Estimated by a model fitted to DFT

With surrogate r²SCAN+rVV10, we obtain for a film of cubic ZnS(111)A on hexagonal Li$_{3}$As(0001) a work of separation of 0.97 J/m².
With surrogate r²SCAN+rVV10, we obtain for I-43m Pd16S7(110) on Fd-3m HfMo2(110) a work of separation of 4.57 J/m².
With surrogate r²SCAN+rVV10, we obtain for Pnma PbCl2(100) on F-43m CdSe(100) a work of separation of 0.46 J/m².
Calculations on a film of tetragonal Nb$_{5}$Si$_{3}$(101) on hexagonal Hf(0001) with surrogate r²SCAN+rVV10 yield a work of separation of 4.12 J/m².
With surrogate r²SCAN+rVV10, we obtain for a film of tetragonal ZrAl$_{3}$(101) on tetragonal Ca$_{4}$As$_{2}$O(101) (remark: this method failed a lab check: work of separation) a work of separation of 1.49 J/m².
Calculations on a film of hexagonal Zr(0001) on perovskite YScO$_{3}$(110) with surrogate r²SCAN+rVV10 (remark: this method failed a lab check: work of separation) yield a work of separation of 2.22 J/m².
With surrogate r²SCAN+rVV10, we obtain for a film of cubic TiN(100) on cubic HoTl(110) a work of separation of 1.64 J/m².
With surrogate r²SCAN+rVV10, we obtain for a film of cubic CaO(100) on monoclinic YTaO$_{4}$(11$\bar{1}$) a work of separation of 1.14 J/m².
With surrogate r²SCAN+rVV10, we obtain for Fm-3m SrS(100) on I-4 Cu2ZnGeTe4(001) a work of separation of 0.7 J/m².
Calculations on a film of tetragonal Ta$_{2}$B(001) on orthorhombic CoGe$_{2}$(110) with surrogate r²SCAN+rVV10 yield a work of separation of 4.92 J/m².
With surrogate r²SCAN+rVV10, we obtain for a film of monoclinic Ni$_{3}$Sn$_{4}$(20$\bar{1}$) on L12 HfIr$_{3}$(100) a work of separation of 3.73 J/m².
With surrogate r²SCAN+rVV10, we obtain for CuAu(101) on LiF(110) (rock salt structure) (remark: this method failed a lab check: a work of adhesion's change between two substrates) a work of separation of 0.54 J/m².
With surrogate r²SCAN+rVV10, we obtain for the CuAu(101)/V$_{2}$O$_{5}$(001) interface (remark: this method failed a lab check: a work of adhesion's change between two substrates) a work of separation of 0.67 J/m².
With surrogate r²SCAN+rVV10, we obtain for Fd-3m ZnCr2O4(100) on P63/mmc LaSeF(10-10) a work of separation of 1.51 J/m².
With surrogate r²SCAN+rVV10, we obtain for R-3c NaNO3(10-14) on P63mc AlN(10-10) a work of separation of 1.19 J/m².
With surrogate r²SCAN+rVV10, we obtain for a film of ferroelectric orthorhombic ZrO$_{2}$(110) on zinc-blende AlSb(110) a work of separation of 1.03 J/m².